ML-r²SCAN predicts that TiCu on amorphous ZrO2 (remark: a learned potential made the glass) has a unrelaxed work of separation of 3.67 J/m².
ML-r²SCAN gives the a-Al₂O₃/crystalline Nb₃Rh interface, with 4.5 O/nm² at the interface (remark: a learned potential made the glass) a unrelaxed work of separation of 2.52 J/m².
ML-r²SCAN gives the a-Al₂O₃/V₃W interface (remark: a learned potential made the glass) a unrelaxed work of separation of 3.02 J/m².
ML-r²SCAN predicts that the a-Al₂O₃/largely disordered AlIr interface (remark: a learned potential made the glass) has a unrelaxed work of separation of 2.71 J/m².